Estimates, from a fitted model

# ML-estimated formation enthalpy [eV per atom]; ML-estimated bulk modulus [GPa]; ML-estimated thermal conductivity [W/(m K)]
K₂Br₄Pb -1.5 13.7 0.52
CsFeH₂CO₅ -1.6 37.0 2.10
BiS₀.₃₅Se₀.₆₅I -0.38 23.5 0.58
ErSI -2.0 25.0 2.02
TaAlB -0.52 214 35.8
Zr₀.₇₆Sc₀.₂₄Al₃ -0.51 101 30.1
AgS2 -0.09 59 9.1
Sr15Mn2As12 -1.2 44.5 1.40
ClY₃O₄ -3.8 105 5.8
Li3CaCl6 -2.2 26.5 1.57
Fe₃Te -0.01 83 7.2
DyB₂O₄ -3.2 172 6.2
Ti₀.₉₆Fe₀.₀₄O₁.₉₅₅ -3.2 210 6.2
K₂LiZrReO₇ -2.5 78 1.61
cesium dibromoiodide -1.2 8.8 0.413
Co₂GeMo -0.21 221 16.1